compound & symmetry & theory & clamped-ion permittivity ε∞ computed with the r2SCAN functional \\
\hline
AgAu2NbTe2S2 & P222, orthorhombic & ML-DFT-r2SCAN & 7.49 \\